Neural-network predictions for known or invented materials (not simulated directly)

[ML-r²SCAN+rVV10] orthorhombic lanthanum aluminum arsenide (La3Al2As) in Immm: C66 = 37.4 GPa
[ML-DFT-r2SCAN] orthorhombic Co-Mo-Ag compound Co4Mo3Ag in Pmmm: C66 = 98.6 GPa
[ML-DFT-r2SCAN] monoclinic strontium palladium gold germanide (Sr2Pd4AuGe3) in C2/m: C66 = 15.1 GPa
[ML-DFT-r2SCAN] SrCu(SeO3)2 in Pmn21: C66 = 23.7 GPa
[ML-DFT-r2SCAN] monoclinic AuRh2Ga10Be5Sc8 in Cm: C66 = 76.3 GPa
[ML-r²SCAN+rVV10] monoclinic lanthanum gallium antimonide (La3GaSb) in P21/m: C66 = 31.5 GPa
[ML-DFT-r2SCAN] tetragonal calcium nickel tin phosphide (CaNi4SnP2) in I4mm: C66 = 33.4 GPa
[ML-DFT-r2SCAN] tetragonal Si7TiGe2 in I4/mmm: C66 = 75.1 GPa
[ML-DFT-r2SCAN] Ni2RhAuGe2 in P4mm: C66 = 76.8 GPa
[ML-DFT-r2SCAN] Th4ZnH2 in Cmcm: C66 = 34.1 GPa
[ML-DFT-r2SCAN] monoclinic CuLa2GeSi in C2/m: C66 = 43.8 GPa
[ML-DFT-r2SCAN] tetragonal Sc-Ga-Zr compound ScGaZr2 in P4mm: C66 = 50.8 GPa
[ML-DFT-r2SCAN] Cu4ZnO2 in Cmcm: C66 = 31.6 GPa
[ML-DFT-r2SCAN] monoclinic yttrium boride (Y7B5) in C2/m: C66 = 38.8 GPa
[ML-r²SCAN+U] tetragonal strontium calcium oxide (Sr3Ca2O7) in I4/mmm: C66 = 45.3 GPa
[ML-DFT-r2SCAN] monoclinic ScAgSb2O7 in C2: C66 = 39.1 GPa